Crystal; Symmetry; Case; Theory; Remark; Result
Cr4CoGe5; P4/mmm; (105) surface; ML-RPBE; -; COOH adsorption energy (RPBE) -0.74 eV
BiBO2Se; Cmc21; (100) surface, from the bulk band edges; ML-DFT (r2SCAN); -; ionisation energy 5.42 eV
MoBe16Si16As32; P1; -; ML-DFT (r2SCAN); -; G-modulus 60 GPa
monolayer HfSe2 on Ir(111); -; -; ML-r2SCAN+rVV10 with HSE06 band edges; this method failed a lab check; Schottky barrier Φn 0.43 eV